Tl3BiSc2S6 (No. 12) by ML-r2SCAN+rVV10 shifted to the HSE06 gap -> refractive-index anisotropy at 589 nm 0.131
Sr2Mn7Zn12 (P-3) by ML-DFT (r2SCAN) -> imaginary part of the dielectric constant due to interband transitions at 3 eV 11.4
GeMo3Se2S6 (No. 187) by ML-r2SCAN+rVV10 -> estimated ∂Eg/∂(ln V) 0.71 eV
Sr12Ag6Al (No. 204) by ML-DFT (r2SCAN) -> transverse sound velocity 1.57 km/s
N2Pd4SnSb3 (P-3m1) by ML-DFT (r2SCAN) -> heat of formation with spin-orbit effects included -0.22 eV/atom
Li2Si10H10 (No. 123), evaluated at temperature T = 300 K by ML-DFT (r2SCAN) -> constant-volume heat capacity 1.65 MJ/(m³ K)
Mn4V3FeHg2O15 (No. 3), evaluated at temperature T = 300 K by ML-r2SCAN+U -> Γ_4ph as a percentage of Γ_total for heat-carrying phonons 16.0
Fm-3m germanium telluride (100)/R-3m RbNdS2(10-14) by ML-r2SCAN+rVV10 with HSE06 band edges (remark: 4f levels left out) -> conduction band offset of the film with respect to the substrate -0.75 eV